The numbers that follow are not calculations or measurements: all are machine-learned estimates of what the specified method would give. Some random noise has been added.

For reference, the ML-predicted r2SCAN+rVV10 relaxed film-substrate work of separation for a film of Tl(0001) on MgB2(10-11) (aluminium diboride type) with a sheet density of 8.7e14 B atoms per cm² at the interface (remark: this method has passed no lab check, and failed one on pairs that react) is 1.17 J m-2.
The ML-predicted DFT-HSE06 functional places the pair binding energy for neutral pair from neutral constituents (positive = bound) for boron at an interstitial site next to niobium on a lattice site in silicon at about 2.3 eV.
In ML-predicted DFT-HSE06, the incremental binding energy (separate cluster and interstitial minus the combined complex, all neutral) associated with the complex formed when an interstitial Cu atom joins a dopant-vacancy complex of composition Al4V in diamond cubic elemental silicon is about 2.37 eV.
Applied to substitutional N sitting between the V3Si (A15) film and the Si(110) surface (remark: an idealized interface), ML-predicted DFT-r2SCAN gives the interfacial segregation energy (energy at the preferred interface site, taking the semiconductor interior as zero) as -1.42 eV.
Modelling the complex formed by a gold-for-germanium substitution and a boron-for-germanium substitution in zinc-blende Si0.5Ge0.5 (F-43m, #216, modeled as an ordered alloy) with ML-predicted DFT-HSE06, one finds that the pairing energy (neutral defects, energy released on pairing) is 0.13 eV.
When the Ga(010)/WSi2(101) (molybdenum disilicide type) interface after the addition of an amount of H equivalent to 1.00 ML (remark: not checked against measurements) is treated with ML-predicted DFT-r2SCAN, the work of adhesion (energy per area to part the interface into relaxed surfaces, leaving the impurity where the energy is lower) is 1.31 J m-2.
For the complex formed by an interstitial hydrogen atom and an arsenic atom occupying an oxygen lattice site (Hᵢ–As_{O}) in bixbyite indium sesquioxide (Ia-3, no. 206), the Eb for neutral pair from neutral constituents (positive if bound) expected from ML-predicted DFT-HSE06 is 1.0 eV.
According to ML-predicted DFT-r2SCAN, the interface segregation energy (referenced to the dopant inside the semiconductor, negative if the best interface site attracts it) for Si on a host lattice site where Au2Ga meets Ge(100) (remark: an idealized interface) equals -0.27 eV.
Based on ML-predicted DFT-HSE06, the binding energy of the added interstitial for the defect in diamond cubic Si (Fd-3m) made by adding interstitial Zn to a dopant-vacancy complex of composition Mg4V (remark: all defects neutral) is estimated at 3.71 eV.
Question: For Bi on P's site next to interstitial F in zinc-blende InP (F-43m), what is the pairing energy (positive if bound) for neutral defects in ML-predicted DFT-HSE06? Answer: about 0.53 eV.
The ML-predicted DFT-HSE06 functional places the binding energy (positive if they attract) (between neutral defects) for La on Hf's site next to interstitial S in monoclinic HfO2 (P21/c) at about 2.0 eV.
We report the ML-predicted DFT-r2SCAN interface segregation energy (lowest-energy interface site minus semiconductor bulk site) for Cu at an interstitial site at the junction of Os (hcp) and Si(100) (remark: an idealized interface) as about -1.9 eV.
Checked the ML-predicted DFT-HSE06 interstitial trapping energy for the Ta_i defect attached to the Bi4V cluster in diamond-cubic Ge (Fd-3m) (remark: all defects neutral) and got 0.8 eV.
Note on Au at an interstitial site sitting between the CrGe (FeSi type) film and the Si(111) surface (remark: an idealized interface): interface segregation energy (lowest-energy interface site minus semiconductor bulk site) with ML-predicted DFT-r2SCAN is -1.21 eV.
For the Co interstitial at an interface site in the amorphous ZrO1.71N0.19/SiGe3(001) stack (remark: an idealized interface; a learned potential made the glass), ML-predicted DFT-r2SCAN gives the segregation energy per atom (most stable interface position minus a position inside the semiconductor) as -0.4 eV.
In ML-predicted DFT-HSE06, the binding energy (isolated defects minus complex) for neutral defects associated with Bi$_{Zr}$–Ti$_{Zr}$ in monoclinic zirconium dioxide (P2$_1$/c, No. 14) is about 0.77 eV.
[ML-predicted DFT-r2SCAN] The work of separation after relaxation for W(110) on Nb2O5(111) (B-type pentoxide type) with 9.9 atoms/nm² of C trapped beneath the film (remark: not checked against measurements) is 0.2 J m-2.
